a-Ga7As25Sb10Se58 (at.%) by ML-HSE06 (remark: a learned potential made the glass) -> estimated electronic gap not counting tail states 2.07 eV
CaPb5Sn4 (Cmmm, No. 65) by ML-r2SCAN -> formation energy per atom -0.06 eV/atom
BaBiCuO6 (P-31c), N on O's site by ML-r2SCAN with HSE06 band edges (remark: further charges may be stable) -> (−/0) acceptor level above the valence band 2.03 eV
C3Y4 (I-43d, No. 220), Y vacancy (Va_Y) diffusion, ion charge: 3, path: the easiest by ML-r2SCAN on a learned potential's paths -> migration energy barrier 0.81 eV
CuP3Rh5V4 (C2/m, No. 12) by ML-HSE06 -> estimated energy gap 0.00 eV
In3S14Sb5Si2 (Pmn2_1, No. 31) by ML-r2SCAN -> static k value 27.1
P-3m1 SnS2(0001) on F-43m AlAs(110) by ML-r2SCAN+rVV10 (remark: this method failed a lab check) -> interfacial work of separation 0.25 J m-2
Al5CuMg2(041) slab (Pbam, No. 55) by ML-RPBE -> hydrogen adsorption energy calculated with the RPBE functional -0.04 eV
Ni50Zn50 metallic glass by ML-r2SCAN (remark: a learned potential made the glass; the modulus is about 15% above a fully relaxed glass's) -> Young's modulus 99 GPa
beta-CrK2O4 by ML-r2SCAN (remark: without LO-TO splitting) -> highest Γ-point phonon frequency 965 cm-1
a-SnO2–SiO2–ZnO (80 mol% SnO2, 11 mol% SiO2, 9 mol% ZnO) by ML-r2SCAN (remark: a learned potential made the glass) -> static relative permittivity εr 13.6
F12ORb2Zr3 (R-3m, No. 166) by ML-optB86b-vdW -> formation energy per atom -3.71 eV/atom
ML SnO supported on Rh(111) by ML-r2SCAN+rVV10 with HSE06 band edges (remark: this method failed a lab check) -> Schottky barrier height for electrons 1.81 eV
LaP2RbS6(10-1) slab (P-1, No. 2), from the bulk band edges by ML-HSE06 -> ionization energy 6.11 eV
AgKO6P2 (P2_1/c, No. 14) by ML-r2SCANh -> static k value 6.09
AgNbS4 (P1) by ML-HSE06 -> clamped-ion dielectric permittivity ε(∞) 7.27